Surrogate-model predictions

estimated r2SCAN+rVV10 gives Be(0001) on Mo2C(110) (ζ-Fe2N structure) (remark: this method has passed no lab check, and failed one on pairs that react) a work of separation of 3.9 J/m2. estimated r2SCAN+rVV10 predicts that CaMg$_2$As$_2$(0001) on cubic LaAlO$_3$(110) has a work of separation of 1.1 J/m2.